Estimated by a model fitted to DFT

{"formula": "HfO2", "sg": "Pca21", "case": "Li on Hf's site next to Na on Hf's site", "xc": "ML-estimated HSE06 hybrid DFT", "pairing energy (energy released on pairing) for Li_Hf⁻³ + Na_Hf⁻³ → (Li_Hf–Na_Hf)⁻⁶ [eV]": -1.21}
{"formula": "MgO", "case": "calcium–beryllium defect pair (CaMg–BeMg)", "xc": "ML-estimated HSE06 hybrid DFT", "remark": "shallow levels aren't counted", "(0/+1) donor level above the valence band [eV]": 0.53}
{"formula": "rutile SnO₂", "case": "vanadium interstitial migration, q=+5", "xc": "surrogate r2SCAN meta-GGA", "migration barrier [eV]": 0.64}
{"formula": "GaN", "case": "tellurium–aluminum defect pair (TeN–AlGa)", "xc": "estimated HSE06 hybrid DFT", "pairing energy (energy released on pairing) for Al_Ga⁰ + Te_N⁺² → (Al_Ga–Te_N)⁺² [eV]": 0.04}
{"formula": "ZnO", "case": "chromium–indium defect pair (Crᵢ–In_Zn)", "xc": "ML-HSE06 hybrid DFT", "pairing energy (energy released on pairing) for In_Zn⁺¹ + Crᵢ⁺¹ → (In_Zn–Crᵢ)⁺² [eV]": -0.52}
{"formula": "low quartz (SiO₂)", "case": "lithium–gallium defect pair (LiSi–GaSi)", "xc": "ML-HSE06 hybrid DFT", "pairing energy (energy released on pairing) for Ga_Si⁻¹ + Li_Si⁻¹ → (Ga_Si–Li_Si)⁻² [eV]": 0.1}
{"formula": "cubic Y₂O₃", "case": "nickel–aluminum defect pair (NiY–AlY)", "xc": "estimated HSE06 hybrid DFT", "pairing energy (energy released on pairing) for Al_Y⁰ + Ni_Y⁺¹ → (Al_Y–Ni_Y)⁺¹ [eV]": 0.71}
{"formula": "2H-MoS₂", "case": "antimony–arsenic defect pair (SbMo–AsS)", "xc": "estimated HSE06 hybrid DFT", "remark": "shallow levels aren't counted", "(−1/0) acceptor level above the valence band [eV]": 0.28}
{"formula": "beta-Ga₂O₃", "case": "phosphorus–lithium defect pair (PGa–LiGa)", "xc": "surrogate HSE06 hybrid DFT", "pairing energy (energy released on pairing) for E_F at midgap [eV]": 1.93}
{"formula": "h-BN", "sg": "P63/mmc", "case": "C on N's site next to F on N's site", "xc": "ML-HSE06 hybrid DFT", "remark": "shallow levels aren't counted", "(−1/0) acceptor level above the valence band [eV]": 4.23}
{"formula": "rutile GeO₂", "case": "lithium–arsenic defect pair (LiGe–AsGe)", "xc": "ML-predicted HSE06 hybrid DFT", "pairing energy (energy released on pairing) for As_Ge⁺¹ + Li_Ge⁻¹ → (As_Ge–Li_Ge)⁰ [eV]": 0.89}
{"formula": "zircon-type ZrSiO₄", "case": "interstitial vanadium next to nitrogen at the oxygen position", "xc": "surrogate HSE06 hybrid DFT", "remark": "shallow levels aren't counted", "(+1/+2) double donor level above the valence band [eV]": 2.97}